At the ML-r²SCAN+rVV10 level, CuAu(101) on SiO2(0001) (quartz structure) (remark: this method failed a lab check) shows a W_sep of 0.33 J/m2.